Sc₄P₃ (I4/mmm, tetragonal) was studied in ML-r2SCAN, where its formation enthalpy equals -1.43 eV atom⁻¹. Pb3SrSb2O9 (P-1) was studied in ML-r2SCAN, where its predicted energy band gap equals 2.96 eV. The (0001) surface of La2GeBr2 (P-3m1) was studied in ML-r²SCAN+rVV10, where its ionisation energy equals 4.86 eV. Within ML-r²SCAN+rVV10, amorphous Ag18Ge5Se53Te24 (remark: a learned potential made the glass) is found to have an elastic modulus (E) of 25.0 GPa.